Estimated by a model fitted to DFT

crystalline InGaZnO4, with Ga and Zn ordered in rows, Ag on Zn's site next to interstitial Zn / estimated HSE06 (remark: shallow levels aren't counted) / E(+2/+1) − E_VBM: 0.52 eV
monoclinic ZrO2, Ag on Zr's site next to In on Zr's site / estimated HSE06 (remark: shallow levels aren't counted) / 0/-1 thermodynamic level (from VBM): 0.9 eV
Al2O3 [R-3c], Ni migration by the vacancy mechanism, corundum, on Al's site, paired with a vacancy of Al, charge -3 / ML-estimated HSE06 / kinetic barrier to long-range diffusion: 2.29 eV
HfO2 [Pca21], Ag on the Hf site next to Re replacing a Hf atom / estimated HSE06 / complex binding energy for total charge -1: 1.33 eV
wurtzite BeO, V_O-K_i pair / ML-predicted HSE06 (remark: shallow levels aren't counted) / ε(+1/0) − E_V: 6.7 eV
hexagonal SiC [P6_3mc, #186], interstitial vanadium diffusion, 4H, neutral charge state / ML-estimated r2SCAN meta-GGA / migration barrier: 2.78 eV
β-Ga2O3, nearest-neighbour configuration of Be on the Ga sublattice and Sr occupying one Ga site / ML-predicted HSE06 / binding energy (positive if they attract) (Be_Ga(0) + Sr_Ga(+1) → Be_Ga–Sr_Ga(+1)): 1.4 eV
CdTe [F-43m], vacancy-assisted O on Te sites (with V_Te) in charge state +2, zinc-blende / ML-estimated r2SCAN / energy barrier for diffusion (excluding formation): 1.16 eV
wurtzite GaN, Zr on Ga's site next to interstitial H / ML-HSE06 / Fermi-level-dependent binding energy at the conduction band's bottom: 1.21 eV
alpha-quartz silicon dioxide [P3221], interstitial vanadium atom adjacent to S substituting for O / estimated DFT-HSE06 (remark: shallow levels aren't counted) / transition level below conduction band (+1/0): 2.42 eV
β-Si3N4, C_N-Zn_Si pair / estimated HSE06 (remark: shallow levels aren't counted) / transition level below conduction band (-1/-2): 2.93 eV
cubic In2O3, V_O-Li_i complex / estimated HSE06 / complex binding energy for total charge +2: -0.36 eV
silicon, N_Si-Na_Si pair / surrogate HSE06 / binding energy in the neutral charge state: 2.51 eV
bulk hexagonal BN, Ge occupying one B site adjacent to a vacancy on the N sublattice / ML-estimated HSE06 / binding energy when E_F lies at the valence band's top: 1.03 eV
wurtzite ZnO [P63mc], F_i-Ni_i pair / ML-predicted HSE06 / binding energy (positive if they attract) (Fermi level at mid-gap): 1.01 eV
ZB InP, Fe_In-Hf_In pair / ML-HSE06 / binding energy (positive if they attract) (between neutral defects): 1 eV
ZnTe [F-43m], Hf on interstitial sites in charge state +2, zinc-blende / ML-predicted HSE06 / migration barrier: 1.65 eV
SnO [P4/nmm], tantalum migration by the interstitial mechanism, tetragonal, charge +3 / ML-predicted HSE06 / diffusion barrier: 1.27 eV
In0.5Ga0.5As, with In and Ga in alternate (001) planes (the real alloy is mostly random), Al at a Ga site next to Mo at an In site / ML-predicted HSE06 (remark: shallow levels aren't counted) / E(+1/0) − E_VBM: 0.54 eV
germanium, nearest-neighbour pair of a single K interstitial and one Sb atom in place of a host Ge atom / ML-HSE06 / binding energy (attraction positive) for Sb_Ge(+1) + K_i(+1) + 2 e⁻ → Sb_Ge–K_i(0): -0.07 eV
rhombohedral LaAlO3 [R-3c], nearest-neighbor pair of W at a La site and Na substituting for Al / ML-HSE06 / Fermi-level-dependent binding energy at the valence band's top: -0.02 eV
zinc-blende SiGe [F-43m], extra, interstitial C atom paired with a F interstitial, an ordered alloy / ML-estimated HSE06 / binding energy at E_F = the valence band's top: 0.9 eV
Hf0.5Zr0.5O2 in hafnia's polar orthorhombic form, with Hf and Zr in alternate (001) planes, Ba on Hf's site next to Sc on Hf's site / ML-estimated HSE06 / pair binding energy at total charge -1: 0.51 eV
AlN, substitutional Br on the N sublattice diffusing with a N vacancy, q = +3, wurtzite / surrogate HSE06 / migration energy: 4.6 eV